Q: What does ML-r2SCAN with HSE06's shift give for non-crystalline Al12.5Nb9.5Zr8.1Ge3.7O66.2 (remark: a learned potential made the glass; this method failed a lab check)?
A: The refractive index at a wavelength of 633 nm is 2.00.

Q: What does ML-r2SCAN with HSE06's shift give for non-crystalline Ga16.4Si13.8La7.1O62.8 (remark: a learned potential made the glass; this method failed a lab check)?
A: The refractive index at a wavelength of 633 nm is 1.75.

Task: estimate the ML-r2SCAN with HSE06's shift result for amorphous Mo55Y45 oxide (remark: a learned potential made the glass; this method failed a lab check).
Answer: refractive index at a wavelength of 633 nm 1.99

Task: estimate the ML-r2SCAN with HSE06's shift result for amorphous Ta61La27Al12 oxynitride with 34% N (remark: a learned potential made the glass; this method failed a lab check).
Answer: refractive index at a wavelength of 633 nm 2.29

Q: What does ML-r2SCAN with HSE06's shift give for amorphous S58Al42 oxynitride with 20% N (remark: a learned potential made the glass; this method failed a lab check)?
A: The refractive index at a wavelength of 633 nm is 1.69.

Q: What does ML-r2SCAN with HSE06's shift give for non-crystalline Si28.7Ca8.6O56.5N6.3 (remark: a learned potential made the glass; this method failed a lab check)?
A: The refractive index at a wavelength of 633 nm is 1.60.

Task: estimate the ML-r2SCAN with HSE06's shift result for amorphous Si89Mg11 oxynitride with 46% N (remark: a learned potential made the glass; this method failed a lab check).
Answer: refractive index at a wavelength of 633 nm 1.76

Q: What does ML-r2SCAN with HSE06's shift give for non-crystalline Ga36.1Pb4.9O59 (remark: a learned potential made the glass; this method failed a lab check)?
A: The refractive index at a wavelength of 633 nm is 1.95.